Properties predicted by machine learning for materials that may not exist

an ML model of the study of a defect (r²SCAN, against HSE06's band edges) run on LiTaO3 (space group R3c), Sc on Ta's site (remark: further charges may be stable) finished: defect formation energy for a midgap Fermi level, minimized over the allowed atomic chemical potentials = 0.7 eV
ML-r²SCAN+rVV10 with HSE06 band edges run on Fm3̄m NaBr(100)/I4/mmm Ba₂HfS₄(110) heterostructure finished: ΔEv (NaBr relative to Ba₂HfS₄) = -1.4 eV
ML-HSE06 with spin–orbit coupling run on GaAs₀.₅₆₂₅Sb₀.₄₃₇₅/Zn₀.₆₈₇₅Mg₀.₃₁₂₅Se interface on ZnSe(001) (remark: this method failed a lab check) finished: ΔEv (GaAs₀.₅₆₂₅Sb₀.₄₃₇₅ relative to Zn₀.₆₈₇₅Mg₀.₃₁₂₅Se) = 1.7 eV
ML-r²SCAN with hybrid band edges run on amorphous MgHfO3 on InGaAs2 (remark: a learned potential made the glass; this method failed a lab check) finished: CBO (MgHfO₃ relative to InGaAs₂) = 2.9 eV
ML-r²SCAN+rVV10 run on Cmce Bi₂TeO₆(010) deposited on P3₂21 SiO₂(011̄1), lattice match 3 (remark: this method failed a lab check) finished: interface separation energy = 2.3 J/m2
ML-DD-r²SCANH with spin-orbit coupling run on RbNbB₂Se₆ (space group No. 33) finished: predicted energy band gap = 2.0 eV
ML-r²SCAN+rVV10 run on NbSb (space group No. 129) finished: plasma frequency ωp = 3.4 eV
ML-r²SCAN+rVV10 run on amorphous Bi₀.₇₆Al₀.₂₄Ox (remark: a learned potential made the glass) finished: volumetric mass density = 7.6 g/cm3
ML-r²SCAN with HSE06 band edges run on Nb3Au on AlP(110) (remark: this method failed a lab check) finished: n-type Schottky barrier height = 0.6 eV
ML-r²SCAN+rVV10 run on Pm-3m SmRh(100) on Pnma MoO3(100) (remark: this method failed a lab check) finished: interface separation energy = 3.7 J/m2
ML-r²SCAN+rVV10 run on TaRuS₄ bilayer (remark: this method failed a lab check) finished: separation work = 0.36 J/m2
ML-r²SCAN with hybrid band edges run on GaN–a-Si₀.₉Ga₀.₁O₁.₁₉N₀.₅₁ interface (remark: a learned potential made the glass; this method failed a lab check) finished: CBO (Si₀.₉Ga₀.₁O₁.₁₉N₀.₅₁ relative to GaN) = 3.1 eV